Estimated by a model fitted to DFT

## 4H-SiC, Cl substituting for C and the Ag-on-Si substitution on neighbouring sites
surrogate HSE06 results
pair binding energy at total charge -1: 3.95 eV

## monoclinic HfO2 (space group P21/c), Mo in place of one Hf atom paired with Y in place of one Hf atom
estimated HSE06 results
binding energy (positive if they attract) (Mo_Hf(-1) + Y_Hf(-1) → Mo_Hf–Y_Hf(-2)): -0.19 eV